Crystal	Space group	Functional	Hole mass [m_e]
Mn8Ni3RhO24	Cc	ML-r2SCAN+U+rVV10	9
Sr4Bi4Ni2Ta4O23	C2/m	ML-r2SCAN+U	3.1
C7H7MgNO6	C2/c	ML-r2SCAN+rVV10	7
KBI3	P21/c	ML-r2SCAN+rVV10	2.8
La2GeTe4	Cc	ML-r2SCAN+rVV10	0.8
ordered InGeTe0.5Se0.5	R3m	ML-r2SCAN+rVV10	0.27
KTl3Pd4Rh4F24	P312	ML-DFT-r2SCAN	15
Tl3Na3SrBr8	R-3m	ML-r2SCAN+U+rVV10	1.1
LiSi3GeN6	Pmc21	ML-DFT-r2SCAN	2.5
Ag2Ca3F8	C2/m	ML-DFT-r2SCAN	17
Mo2O5F2	P1	ML-r2SCAN+U	3
Rb3CdCl5	I4/mcm	ML-r2SCAN+rVV10	5